Estimated by a model fitted to DFT

estimated r2SCAN+rVV10 gives ScB12(110) on a Cd(10-11) substrate a work of separation of 2.1 J/m^2.